# Approximate values from a learned model for materials that may not exist

MgNH (space group Pmmn, orthorhombic)
functional: ML-DFT (r2SCAN)
lattice vibrational free energy at 200 K: 138.0 meV atom⁻¹

RbMnP (space group P4/nmm)
functional: ML-r²SCAN+rVV10
lattice vibrational free energy at 200 K: 5.2 meV atom⁻¹

RbPt(SO4)2 (space group P-1)
functional: ML-DFT (r2SCAN)
lattice vibrational free energy at 200 K: 72.3 meV atom⁻¹

CaScMo₂As₂ (space group Pm, monoclinic)
functional: ML-DFT (r2SCAN)
lattice vibrational free energy at 200 K: 17.0 meV atom⁻¹

PtOS (space group P3m1, trigonal)
functional: ML-r²SCAN+rVV10
lattice vibrational free energy at 200 K: 49.7 meV atom⁻¹

La3Pt4Ge4 (space group Immm)
functional: ML-DFT (r2SCAN)
lattice vibrational free energy at 200 K: -14.1 meV atom⁻¹

Na₂Ca₃C₃O₁₀ (space group C2/c, monoclinic)
functional: ML-DFT (r2SCAN)
lattice vibrational free energy at 200 K: 81.6 meV atom⁻¹

AgAsZrS₄ (space group Imma, orthorhombic)
functional: ML-DFT (r2SCAN)
lattice vibrational free energy at 200 K: 9.2 meV atom⁻¹

SrNbO4 (space group C2/m)
functional: ML-DFT (r2SCAN)
lattice vibrational free energy at 200 K: 50.2 meV atom⁻¹

Sr₄ZnO₅ (space group I4/m, tetragonal)
functional: ML-DFT (r2SCAN)
lattice vibrational free energy at 200 K: 24.3 meV atom⁻¹

Y₂HfN₃ (space group Immm, orthorhombic)
functional: ML-DFT (r2SCAN)
lattice vibrational free energy at 200 K: 46.7 meV atom⁻¹

NaCa₄B₃N₆ (space group Im-3m, cubic)
functional: ML-DFT (r2SCAN)
lattice vibrational free energy at 200 K: 74.5 meV atom⁻¹

YCrN₃ (space group Ama2, orthorhombic)
functional: ML-DFT (r2SCAN)
lattice vibrational free energy at 200 K: 66.7 meV atom⁻¹

Cr2MoO6 (space group P-31m)
functional: ML-r²SCAN+U
lattice vibrational free energy at 200 K: 71.9 meV atom⁻¹

CaRhF (space group R-3m)
functional: ML-DFT (r2SCAN)
lattice vibrational free energy at 200 K: 17.0 meV atom⁻¹

SrSn (space group C222₁, orthorhombic)
functional: ML-DFT (r2SCAN)
lattice vibrational free energy at 200 K: -22.2 meV atom⁻¹